# Properties predicted by machine learning (not simulated directly)

According to ML-DFT (r2SCAN), Pt8Ag2Si (C2/m) has a lowest bulk plasmon energy of 23.7 eV.

At the ML-DFT (r2SCAN) level, RuIrMgSn (F-43m) shows a lowest bulk plasmon energy of 18.8 eV.

At the ML-DFT (r2SCAN) level, Nb2TaOs (P4/mmm) shows a lowest bulk plasmon energy of 16.1 eV.

According to ML-DFT (r2SCAN), CaAlSn5 (I422) has a lowest bulk plasmon energy of 13.3 eV.

At the ML-DFT (r2SCAN) level, BaMg2Cu2 (I4/mmm) shows a lowest bulk plasmon energy of 9.1 eV.

According to ML-DFT (r2SCAN), Co2TiAl (Fm-3m) has a lowest bulk plasmon energy of 17.3 eV.

At the ML-DFT (r2SCAN) level, SrGa3Ge (I4mm) shows a lowest bulk plasmon energy of 13.2 eV.

At the ML-DFT (r2SCAN) level, Ca2AlZnN (P4/mmm) shows a lowest bulk plasmon energy of 11.4 eV.

According to ML-r²SCAN+rVV10, Ba2TiRh (P63/mmc) has a lowest bulk plasmon energy of 7.1 eV.

At the ML-DFT (r2SCAN) level, Lu3Mg9CoN2 (P1) shows a lowest bulk plasmon energy of 12.1 eV.

According to ML-DFT (r2SCAN), HfTa4NbP2 (Pmmm) has a lowest bulk plasmon energy of 21.3 eV.

At the ML-DFT (r2SCAN) level, Zr3Zn15Ga4Co8 (P21/m) shows a lowest bulk plasmon energy of 15.1 eV.